# Machine-learning estimates

ML-r2SCAN+rVV10 predicts that melt-quenched amorphous Ti–Zr–O (28.7 at.% Ti, 4.7 at.% Zr and 66.7 at.% O) (remark: a learned potential made the glass) has a Young's modulus of 127 GPa.
ML-r2SCAN+rVV10 with HSE06 band edges gives Fm-3m NiSi2(110) on Pbcn Rh2O3(100) (remark: this method failed a lab check) an n-type Schottky barrier of 1.03 eV.
ML-r2SCAN predicts that melt-quenched amorphous Si–Al–O–N (34.9 at.% Si, 1.8 at.% Al, 44.9 at.% O and 18.4 at.% N) (remark: a learned potential made the glass) has a ΔE_f of -2.27 eV atom⁻¹.
ML-r2SCAN predicts that HfTi3N2 in C2/m has a ρ(300 K) of 56 μΩ cm.
ML-r2SCAN with HSE06's shift predicts that amorphous La54Si25Ta21 oxide (remark: a learned potential made the glass; this method failed a lab check) has an estimated optical band gap (Tauc) of 5.38 eV.
ML-r2SCAN gives Nb4InC2P in P-6m2 a formation enthalpy of -0.71 eV atom⁻¹.
ML-r2SCAN gives Ba3IrO6 in C2/m a direction-averaged coefficient of linear thermal expansion (CLTE) at room temperature of 8.5 ×10⁻⁶ K⁻¹.
ML-r2SCAN gives melt-quenched amorphous Zr–Al–O–N (35.2 at.% Zr, 1.9 at.% Al, 42.1 at.% O and 20.8 at.% N) (remark: a learned potential made the glass) a static relative permittivity of 27.3.
ML-r2SCAN gives TiIr5 in Cmmm a bulk modulus of 336 GPa.
ML-RPBE gives RhSb(10-11) in P63/mmc a RPBE adsorption energy of O of 1.44 eV.
ML-r2SCAN predicts that SrGe6BiPdRh in P3m1 has a bulk modulus of 73 GPa.
ML-r2SCAN+rVV10 with HSE06 band edges predicts that ScAl3(100) [Pm-3m]/GeSe(100) [Pnma] (remark: this method failed a lab check) has an n-type Schottky barrier of 0.45 eV.
ML-r2SCAN predicts that Zr60Tl6In9Pt3Au2 in P-31m has a plasma energy of 2.01 eV.
ML-r2SCAN+rVV10 with HSE06 band edges gives Ca4Bi2O(001) [I4/mmm] deposited on BiSe2(100) [C2/m] a VBM of the film relative to the substrate of 1.06 eV.
ML-HSE06, on the structure from r2SCAN+U gives Li2FeScSi4O12 in C2 an electronic dielectric constant of 3.03.
ML-r2SCAN+U gives CoMnSc2O6 in P21/c (at 300 K) a κ_lat without phonon-isotope scattering of 4.1 W m-1 K-1.
an ML model of a dielectric-dependent hybrid + spin-orbit coupling predicts that AgNbO3/K0.5Na0.5NbO3 on NdScO3(001) (remark: this method failed a lab check) has a VBM of the first layer relative to the second layer of 0.61 eV.
ML-RPBE gives MgZnHf2O6(0001) in R-3 a RPBE adsorption energy of O of 3.62 eV.
ML-HSE06 gives Rb3Sr3IO8 in R-3m an estimated E_g of 3.04 eV.
ML-HSE06 predicts that interstitial N in MgGe6N8 in P21 (remark: further charges may be stable) has an acceptor ionization energy (0/-) of 2.35 eV.
ML-r2SCAN predicts that Be2Zn2InPd6 in Pm has a formation enthalpy of -0.52 eV atom⁻¹.
ML-r2SCAN+rVV10 predicts that the (001) surface of AgMgGaSe3 in P21 has a VBM depth below vacuum of 6.08 eV.
ML-r2SCAN predicts that Pb2(C2O4)F2 in C2/m (remark: without LO-TO splitting) has a highest optical phonon frequency at Γ of 1636 cm-1.
ML-HSE06 predicts that Mn7Sn(PO4)12 in P1 has an estimated E_g of 0.12 eV.
ML-r2SCAN+rVV10 gives Ca6RhO in C2/m a formation enthalpy of -0.84 eV atom⁻¹.
ML-r2SCAN gives a-SiO2/a-HfO2 (oxide layer: 50% Mg + 50% Sn) (remark: a learned potential made the glass; this method failed a lab check; the HfO2 is largely crystalline) a ΔV_T of -0.164 V.
ML-r2SCAN predicts that a-SiO2/a-HfO2 (oxide layer: 50% Dy + 50% Ti) (remark: a learned potential made the glass; this method failed a lab check; the HfO2 is largely crystalline) has a ΔV_T of -0.193 V.
ML-r2SCAN+rVV10 predicts that melt-quenched amorphous Al–Zr–Pb–Ta–O (18.5 at.% Al, 9.2 at.% Zr, 7.7 at.% Pb, 3.1 at.% Ta and 61.5 at.% O) (remark: a learned potential made the glass) has a Young's modulus of 92 GPa.
ML-r2SCAN predicts that Mg5Mn12Zn10O27 in P31m has a hole effective mass of 5.7 m₀.
ML-r2SCAN gives the (110) surface of AgHg2GaS4 in Pmn21 an E_surf of 0.21 J/m^2.
ML-r2SCAN+rVV10 with HSE06 band edges predicts that the Ta2Se/monolayer h-BN junction (remark: this method failed a lab check) has an n-type Schottky barrier of 2.65 eV.
ML-r2SCAN gives CoIr2Te4 in Fd-3m a hole effective mass of 0.97 m₀.